Task: estimate the ML-r2SCAN with hybrid band edges result for the Be0.9Si0.1O1.1/Si interface (remark: a learned potential made the glass; this method failed a lab check).
Answer: conduction band offset (Be0.9Si0.1O1.1 relative to Si) 2.66 eV

Task: estimate the ML-r2SCAN with hybrid band edges result for amorphous Al0.5Ge0.5O1.5N0.17 on InP (remark: a learned potential made the glass; this method failed a lab check).
Answer: conduction band offset (Al0.5Ge0.5O1.5N0.17 relative to InP) 1.88 eV